# Estimates from a network trained on simulations for real and hypothetical materials

tetragonal NiPtSbO$_{6}$ (space group P4$_{2}$nm)
functional: ML-DFT (r2SCAN)
largest local moment: 1.55 μ_B